formula; symmetry; case; theory; remark; result
Ni2HgGeO3Se; Cm, no. 8; -; ML-HSE06; -; estimated VBM–CBM gap 0.85 eV
La2GeP2S2; R-3, no. 148; -; ML-r2SCANh; -; estimated VBM–CBM gap 1.55 eV
CaCo2O4; I41/a, no. 88; (001) surface, from the bulk band edges; ML-r2SCAN+U; -; ionization potential 5.24 eV
Hf2TiNb2; R-3m, no. 166; -; ML-PBEsol+SOC; -; electron-phonon resistivity at 300 K 89 uOhm cm
RuO2(110)–1L PtS2 interface; -; -; ML-r2SCAN+rVV10; -; unrelaxed work of separation W_sep 0.42 J m-2
KBrCl; C2/m, no. 12; -; ML-r2SCAN+rVV10; -; electron effective mass m* 1.90 m_e
Ge5O8; Pca21, no. 29; -; ML-r2SCAN+rVV10; -; heat of formation -1.66 eV/atom
TiSi(210) (FeB structure)–Pd(111) interface; -; -; ML-r2SCAN+rVV10; this method failed a lab check; W_sep 4.26 J m-2
CsCd2Br5; Cmc21; -; ML-HSE06; -; estimated VBM–CBM gap 3.62 eV
Zr2Ta5Ti5C6N6; I4mm, no. 107; (110) surface; ML-r²SCAN; -; surface energy σ 1.56 J m-2
VIr6; C2/m, no. 12; (010) surface; ML-RPBE; -; RPBE adsorption energy of O -0.15 eV
SrBi2Ta2O9; I4/mmm; Bi and Sr on each other's sites, charge: 0; ML-r²SCAN; -; energy cost of swapping two nearby atoms 0.37 eV
Ba2Li3SiSb2As2P; Fdd2, no. 43; (100) surface; ML-r2SCAN+rVV10; -; surface energy σ 0.65 J m-2
Ru2WGe; P4/mmm; neutral W vacancy, W-rich; ML-r²SCAN; -; formation energy 1.32 eV
NaNbO3/LaAl0.75Y0.25O3 on LaAl0.75Sc0.25O3(001); -; -; an ML model of a dielectric-dependent hybrid+SOC; this method failed a lab check; band offset CBM(LaAl0.75Y0.25O3) − CBM(NaNbO3) 2.86 eV
ZnSn2Sb2; R-3m, no. 166; -; ML-r²SCAN; -; electron-phonon resistivity at 300 K 31.1 uOhm cm